# Machine-learning estimates for materials that may not exist

compound & symmetry & method & volume dependence of the magnetic moment, ∂ln m/∂ln V \\
\hline
NiY$_{8}$ & P$\bar{6}$2m & ML-r2SCAN meta-GGA & 1.0 \\